# Properties predicted by machine learning (not first-principles results)

Q: What does ML-r2SCAN+rVV10 give for bilayer VS$_{2}$Cl$_{2}$ (remark: this method failed a lab check)?
A: The work of separation is 0.223 J/m².

Task: estimate the ML-r2SCAN with HSE06 band edges result for Ca$_{2}$N on a Si (001) substrate, with segregated P (remark: this method failed a lab check).
Answer: n-SBH 0.40 eV

Q: What does an ML model of a dielectric-dependent hybrid + spin-orbit coupling give for Ba0.5Ca0.5ZrO3/Ba0.5Sr0.5Zr0.75Sn0.25O3 on GdScO3(001) (remark: this method failed a lab check)?
A: The conduction band discontinuity ΔE$_{c}$ (positive if higher in Ba$_{0.5}$Sr$_{0.5}$Zr$_{0.75}$Sn$_{0.25}$O$_{3}$) is 0.43 eV.

Task: estimate the ML model of the study of a defect (r2SCAN, against HSE06's band edges) result for interstitial Li in Ag2Ga2Se3S (C2) (remark: further charges may be stable).
Answer: ΔH$_{f}$ of the defect at E$_{F}$ = E$_{VBM}$ + E$_{g}$/2 in its most favorable growth limit 0.84 eV

Q: What does ML-DFT (PBEsol) give for V$_{N}^{×}$ in LaAm$_{5}$N$_{6}$ (Pmm2) (N-rich)?
A: The E$_{form}$ is 1.32 eV.

Q: What does ML-r2SCAN and r2SCAN+rVV10 give for KAg2TaSe4 (Ama2)?
A: The static dielectric constant ε$_{0}$ is 8.0.

Q: What does ML-DFT (r2SCAN) give for the (11$\bar{2}$) face of Ca$_{3}$GaGeP$_{4}$ (P2)?
A: The surface energy per unit area is 0.70 J/m².

Task: estimate the ML-DFT (r2SCAN) result for the (010) face of AcCeLuPN$_{5}$ (Amm2).
Answer: ionization potential 3.50 eV

Q: What does ML-r2SCAN+U+rVV10 give for SP$_{5}$O$_{15}$ (Pc)?
A: The m$_{h}$* is 14.2 m_e.

Task: estimate the ML-hybrid DFT (HSE06) result for Sr3Sn2CSi (Imm2).
Answer: estimated band-gap energy 0.00 eV

Task: estimate the ML-r2SCAN+rVV10 result for YGaSbTeSe$_{3}$ (P6$_{3}$) (remark: without LO-TO splitting).
Answer: highest Γ-point phonon frequency 258 1/cm

Q: What does ML-r2SCAN+rVV10 give for amorphous Si60Y40 oxynitride with 65% N (remark: a learned potential made the glass)?
A: The modulus of elasticity in tension is 146 GPa.

Q: What does ML-r2SCAN+rVV10 with HSE06 band edges give for Cd on Ge's site in CdGeP2 (I-42d) (in the growth that favours it most) (remark: further charges may be stable)?
A: The formation energy (E$_{F}$ = E$_{g}$/2) is 1.23 eV.

Q: What does ML-DFT (r2SCAN) give for Ca$_{10}$InGaSe$_{3}$F$_{18}$ (P3)?
A: The m$_{e}$* is 1.02 m_e.

Task: estimate the ML-DFT (r2SCAN) result for Hf$_{5}$Si$_{3}$ on a Si (111) substrate, with segregated As.
Answer: interfacial energy 0.81 J/m²

Task: estimate the ML-DFT (r2SCAN) result for Li₄NbO₅Rb (P1̄) (remark: without LO-TO splitting).
Answer: highest Γ-point phonon frequency 796 1/cm

Task: estimate the ML-HSEsol result for Cd$_{2}$TiSiAs$_{4}$ (I$\bar{4}$).
Answer: static dielectric constant ε$_{0}$ 14.7

Q: What does an ML model of a learned potential give for non-crystalline S$_{82}$Se$_{18}$?
A: The mass density ρ$_{m}$ is 2.38 g/cm³.

Q: What does ML-r2SCAN+rVV10 with HSE06 band edges give for Fm-3m TaC(100) on R-3 CaMgC2O6(10-14) (remark: this method failed a lab check)?
A: The n-SBH is 2.30 eV.

Q: What does ML-DFT (r2SCAN) give for the Ni$_{3}$Ru/amorphous ZrO$_{2}$ interface (remark: a learned potential made the glass; this method failed a lab check)?
A: The effective work function is 4.41 eV.

Q: What does ML-r2SCAN+rVV10 with HSE06 band edges give for Dy$_{Bi}$ in dibismuth triselenide (Pnma) (in the growth that favours it most) (remark: further charges may be stable)?
A: The formation energy (E$_{F}$ = E$_{g}$/2) is 0.31 eV.

Q: What does ML-DFT (r2SCAN) give for CuGa2S4 (I-42m)?
A: The intraband plasma frequency is 2.29 eV.

Task: estimate the ML-DFT (r2SCAN) result for W2Ni (I4/mcm).
Answer: E$_{form}$ 0.04 eV atom⁻¹

Q: What does ML-DFT (r2SCAN) give for Ba$_{2}$ZnUO$_{6}$ (P2$_{1}$/c)?
A: The m$_{h}$* is 1.75 m_e.

Task: estimate the ML-r2SCAN+rVV10 with HSE06 band edges result for PtSn (10$\bar{1}$0)/ZnSe (110) (remark: this method failed a lab check).
Answer: n-SBH 1.11 eV

Q: What does ML-PBEsol + spin-orbit coupling give for Ti3B2S2 (P-3m1)?
A: The intrinsic resistivity at 300 K is 20.8 uOhm cm.

Q: What does ML-DFT (r2SCAN) give for Li$_{15}$Zr$_{2}$Ta$_{2}$N$_{3}$O$_{6}$ (R$\bar{3}$m)?
A: The compression modulus is 107 GPa.

Task: estimate the ML-hybrid DFT (HSE06) result for CsFeMoO$_{5}$ (Pnma).
Answer: estimated band-gap energy 4.11 eV

Q: What does ML-HSE06 + spin-orbit coupling give for the In$_{0.5}$Ga$_{0.5}$As$_{0.8125}$P$_{0.1875}$/InP heterojunction, pseudomorphic on InP(001) (remark: this method failed a lab check)?
A: The valence band discontinuity ΔE$_{v}$ (positive if higher in In$_{0.5}$Ga$_{0.5}$As$_{0.8125}$P$_{0.1875}$) is 0.40 eV.

Q: What does ML-r2SCAN on a learned potential's paths give for O diffusion via vacancies in RuIr$_{3}$O$_{8}$ (Immm) (path: the easiest)?
A: The migration energy barrier is 3.05 eV.

Task: estimate the ML-r2SCAN+rVV10 result for KNa$_{2}$TlCl$_{4}$ (P2/m).
Answer: m$_{e}$* 0.71 m_e

Task: estimate the ML-HSE06 + spin-orbit coupling result for the In$_{0.375}$Ga$_{0.625}$As$_{0.375}$P$_{0.625}$/Al$_{0.5625}$In$_{0.4375}$As heterojunction, pseudomorphic on Zn$_{0.625}$Cd$_{0.375}$Se(001) (remark: this method failed a lab check).
Answer: conduction band discontinuity ΔE$_{c}$ (positive if higher in In$_{0.4375}$Al$_{0.5625}$As) 0.26 eV